# ML estimates (not simulated directly)

* Sn2Pd3Ca (P6/mmm, No. 191): ML-r2SCAN absorption of a small sphere in water (400 to 700 nm) 25.6 μm²/μm³
* Cu2Ni2La3P4 (P-3m1, No. 164): ML-r2SCAN absorption of a small sphere in water (400 to 700 nm) 15.2 μm²/μm³
* GdNiGa4 (Cmcm): ML-r2SCAN absorption of a small sphere in water (400 to 700 nm) 11.7 μm²/μm³
* Bi2SnCo (P4/mmm, No. 123): ML-r2SCAN+rVV10 absorption of a small sphere in water (400 to 700 nm) 10.1 μm²/μm³
* Cu3Te8Pt10 (P312, No. 149): ML-r2SCAN absorption of a small sphere in water (400 to 700 nm) 17.6 μm²/μm³
* BaCaGePPt2 (P-3m1, No. 164): ML-r2SCAN absorption of a small sphere in water (400 to 700 nm) 26.2 μm²/μm³
* Hf5Sc (Cm, No. 8): ML-r2SCAN absorption of a small sphere in water (400 to 700 nm) 11.9 μm²/μm³
* CuPdRu2 (P63/mmc, No. 194): ML-r2SCAN absorption of a small sphere in water (400 to 700 nm) 8.58 μm²/μm³
* MgAg3PdAu2 (Pbam): ML-r2SCAN absorption of a small sphere in water (400 to 700 nm) 28.6 μm²/μm³
* Cu2Ca2Si (Immm, No. 71): ML-r2SCAN absorption of a small sphere in water (400 to 700 nm) 24.1 μm²/μm³
* Zn7Al3 (C2/m): ML-r2SCAN absorption of a small sphere in water (400 to 700 nm) 6.57 μm²/μm³
* Ba2YPd3 (P21/m): ML-r2SCAN absorption of a small sphere in water (400 to 700 nm) 20.0 μm²/μm³